MgCd2V2O8 (space group P21/c), O vacancy, in the growth that favours it most
functional: ML-r2SCAN with HSE06 band edges
remark: further charges may be stable
formation energy for EF in the middle of the band gap: 0.55 eV

MgS (space group Fm-3m), Cl on S's site, in the growth that favours it most
functional: ML-r2SCAN with HSE06 band edges
remark: further charges may be stable
formation energy for EF in the middle of the band gap: -0.57 eV

AlGa₂As₃ (space group Cc), antisite arsenic on the gallium sublattice, defect formation energy minimized over growth conditions
functional: ML-r2SCAN+rVV10 with HSE06 band edges
remark: further charges may be stable
formation energy for EF in the middle of the band gap: 1.67 eV

Cs₂RbGaO₃ (space group C2/m), mercury substituting for gallium, defect formation energy minimized over growth conditions
functional: ML-r2SCAN with HSE06 band edges
remark: further charges may be stable
formation energy for EF in the middle of the band gap: 0.72 eV